Machine-learning estimates, not calculations

Q: What does surrogate r2SCAN+rVV10 give for P63/mmc La(0001) on I4/mmm In(110)?
A: The interfacial work of separation is 2.04 J m-2.

Task: estimate the surrogate r2SCAN+rVV10 result for Pm-3m TiTc(110) on P63/mmc Mo2GaC(10-10).
Answer: interfacial work of separation 3.9 J m-2

Task: estimate the surrogate r2SCAN+rVV10 result for Pm-3m HoRh(100) on P63/mmc Ti2AlN(0001).
Answer: interfacial work of separation 4.7 J m-2

Q: What does surrogate r2SCAN+rVV10 give for cubic LaNi2(100) deposited on orthorhombic Na3AgO2(001) (remark: this method failed a lab check: work of separation)?
A: The interfacial work of separation is 1.66 J m-2.

Task: estimate the surrogate r2SCAN+rVV10 result for rhombohedral Al4C3(0001) deposited on antifluorite K2Te(110).
Answer: interfacial work of separation 0.4 J m-2

Q: What does surrogate r2SCAN+rVV10 give for cubic YP(100) deposited on rock-salt NbN(100)?
A: The interfacial work of separation is 1.3 J m-2.

Task: estimate the surrogate r2SCAN+rVV10 result for tetragonal TiAl3(101) deposited on orthorhombic CaH2(001) (remark: this method failed a lab check: work of separation).
Answer: interfacial work of separation 1.2 J m-2

Task: estimate the surrogate r2SCAN+rVV10 result for hexagonal MoP(10-10) deposited on hexagonal Hf(0001).
Answer: interfacial work of separation 4.63 J m-2

Task: estimate the surrogate r2SCAN+rVV10 result for cubic Ir(111) deposited on rhombohedral B(10-11) (remark: this method failed a lab check: work of separation).
Answer: interfacial work of separation 4.34 J m-2

Q: What does surrogate r2SCAN+rVV10 give for cubic ScPd3(100) deposited on cubic KMgF3(100) (remark: this method failed a lab check: work of separation)?
A: The interfacial work of separation is 1.05 J m-2.

Q: What does surrogate r2SCAN+rVV10 give for body-centered cubic W(110) deposited on tetragonal HfSiS(001)?
A: The interfacial work of separation is 2.1 J m-2.

Task: estimate the surrogate r2SCAN+rVV10 result for tetragonal Sn(110) deposited on Co2Si-type Ni2Ge(101).
Answer: interfacial work of separation 2.19 J m-2

Q: What does surrogate r2SCAN+rVV10 give for P-3m1 La2O3(0001) on Pnma TlF3(101)?
A: The interfacial work of separation is 2.01 J m-2.

Q: What does surrogate r2SCAN+rVV10 give for tetragonal TiAl3(112) deposited on hexagonal Nb3Se4(10-10)?
A: The interfacial work of separation is 1.62 J m-2.

Q: What does surrogate r2SCAN+rVV10 give for monoclinic Nb2Se3(10-1) deposited on cubic V3Sb(100)?
A: The interfacial work of separation is 1.85 J m-2.

Task: estimate the surrogate r2SCAN+rVV10 result for I4/m Nb5Te4(100) on I-4 Ti3Ge(101).
Answer: interfacial work of separation 1.66 J m-2

Q: What does surrogate r2SCAN+rVV10 give for Fddd TiGe2(010) on Fd-3m Si(111) (remark: this method failed a lab check: work of separation)?
A: The interfacial work of separation is 2.07 J m-2.

Task: estimate the surrogate r2SCAN+rVV10 result for hexagonal Nb3S4(10-10) deposited on cubic V3Sb(110).
Answer: interfacial work of separation 3.42 J m-2

Q: What does surrogate r2SCAN+rVV10 give for β-ZrMo2O8(11-1) deposited on monoclinic Ta2O5(111)?
A: The interfacial work of separation is 1.22 J m-2.

Task: estimate the surrogate r2SCAN+rVV10 result for delafossite PtCoO2(01-12) deposited on hexagonal NiSb(10-11).
Answer: interfacial work of separation 1.86 J m-2

Q: What does surrogate r2SCAN+rVV10 give for B1 ThSe(100) deposited on face-centered cubic Pd(110)?
A: The interfacial work of separation is 3.76 J m-2.

Task: estimate the surrogate r2SCAN+rVV10 result for hexagonal MoP(10-11) deposited on tetragonal TaO2(110).
Answer: interfacial work of separation 1.79 J m-2

Task: estimate the surrogate r2SCAN+rVV10 result for orthorhombic TiSi(001) deposited on orthorhombic ThS2(001) (remark: this method failed a lab check: work of separation).
Answer: interfacial work of separation 1.31 J m-2

Task: estimate the surrogate r2SCAN+rVV10 result for orthorhombic YGe(010) deposited on hexagonal TiB2(10-11).
Answer: interfacial work of separation 2.69 J m-2